Approximate values from a learned model for materials that may not exist:

ML-r²SCAN predicts that tetragonal YPd$_{4}$Ni$_{4}$ intermetallic (space group I4/m) has a VLT (10 nm film) of 23.7 %.